- amorphous Se45As37Ta18: ML-r2SCAN+rVV10 (remark: a learned potential made the glass) formation energy per atom (E_form) -0.4 eV per atom
- amorphous Hf0.65Mg0.29Zr0.06O1.56N0.1: ML-r2SCAN+rVV10 (remark: a learned potential made the glass) formation energy per atom (E_form) -3.4 eV per atom
- amorphous SiO2-La2O3-B2O3-Y2O3 (molar ratio 75.8:13:6.2:5): ML-r2SCAN+rVV10 (remark: a learned potential made the glass) formation energy per atom (E_form) -3.2 eV per atom
- amorphous Ta2O5-BaO-HfO2 (molar ratio 33.3:40:26.7): ML-r2SCAN+rVV10 (remark: a learned potential made the glass) formation energy per atom (E_form) -3.3 eV per atom